Machine-learning estimates, not calculations

Crystal; Space group; Case; Method; Remark; Result
bixbyite In2O3; -; Te on O's site next to interstitial Be; surrogate HSE06; -; binding energy (positive if they attract) (between neutral defects) 0.21 eV
Sc2O3; Ia-3; silver migration by the interstitial mechanism, bixbyite, charge +2; estimated r2SCAN; -; migration barrier 1.57 eV
hexagonal GaN; -; Li on Ga's site next to Mo on Ga's site; estimated HSE06; shallow levels aren't counted; (+2/+1) level measured from the valence band maximum 0.26 eV
ZnTe; F-43m; nearest-neighbor pair of germanium in place of one zinc atom and substitutional aluminum on the zinc sublattice; estimated HSE06; -; binding energy (positive if they attract) (between neutral defects) 0.19 eV
La2O3; P-3m1; Pt_i^+1, hexagonal; estimated r2SCAN; -; rate-limiting migration barrier 1.06 eV
4H-SiC; -; complex of K substituting for C and Bi substituting for C at nearest-neighbour separation; ML-predicted HSE06; shallow levels aren't counted; thermodynamic charge transition level (+1/0) from the valence band 1.2 eV
ZrSiO4; I41/amd; Re on Si's site next to Sr on Zr's site; ML-estimated HSE06; shallow levels aren't counted; transition level above valence band (-2/-3) 6.07 eV
2H-WS2; -; Si at a W site beside Ag on the W site; ML-predicted HSE06; shallow levels aren't counted; transition level above valence band (-1/-2) 0.84 eV
monoclinic HfO2; -; complex of substitutional Mg on the Hf sublattice and Te substituting for O; surrogate HSE06; -; binding energy evaluated at mid-gap 1.14 eV
tetragonal rutile SnO2; -; C substituting for O paired with Si in place of one Sn atom; ML-predicted HSE06; -; neutral-state association energy 1.36 eV
InP; -; Bi on interstitial sites carrying total charge +3, zinc-blende; surrogate r2SCAN; -; hopping barrier for long-range diffusion 1.38 eV
β-Ga2O3; -; vacancy of Ga next to interstitial F; estimated HSE06; -; binding energy, neutral complex from neutral partners 2.17 eV
wurtzite AlN; -; Se_N-Y_Al complex; surrogate HSE06; -; binding energy evaluated at the valence band's top 0.43 eV
ZnS; F-43m; interstitial cobalt diffusion, zinc-blende, charge +2; ML-r2SCAN; -; long-range migration barrier 0.48 eV
zinc-blende GaAs; -; Sn at a site normally held by Ga and an interstitial Li atom side by side; estimated HSE06; shallow levels aren't counted; +2/0 level relative to the VBM 1.21 eV
Hf0.5Zr0.5O2 in hafnia's polar orthorhombic form, with Hf and Zr in alternate (001) planes; -; Lu on Zr's site next to P on Hf's site; ML-estimated HSE06; -; pair binding energy at total charge -2 0.09 eV
diamond cubic Si; Fd-3m; Pt on Si's site next to interstitial vanadium (V, which isn't a vacancy); ML-estimated HSE06; shallow levels aren't counted; (+2/+1) charge transition level above the VBM 0.04 eV
InGaZnO4; P2/m; Sn atom occupying an In site beside As in place of one In atom, an ordered alloy; surrogate HSE06; -; binding energy of the neutral pair 0.04 eV
TiO2; -; Ru atom at an interstitial site, q = +1, anatase; ML-estimated r2SCAN; -; energy barrier for diffusion (excluding formation) 1.33 eV
ZnSe; F-43m; interstitial Mo in the +1 charge state, zinc-blende; ML-r2SCAN; -; hopping barrier for long-range diffusion 1.03 eV
alpha-quartz SiO2; -; Fe_Si substitution beside Cd replacing a Si atom; estimated HSE06; -; binding energy of the complex formed via Cd_Si(0) + Fe_Si(+1) → Cd_Si–Fe_Si(+1) 1.14 eV
wurtzite ZnO; -; silver atom occupying a zinc site paired with tellurium on the oxygen site; estimated HSE06; -; charge-conserving binding energy for Ag_Zn(0) + Te_O(+1) → Ag_Zn–Te_O(+1) 1.26 eV
MgO; Fm-3m; La at a Mg site paired with a Sc atom occupying a Mg site; ML-estimated HSE06; shallow levels aren't counted; position of the +2/+1 level above the VBM 5.68 eV
Al2O3; C2/m; Sb migration by the interstitial mechanism, θ-phase, charge +1; ML-predicted r2SCAN; -; kinetic barrier to long-range diffusion 0.49 eV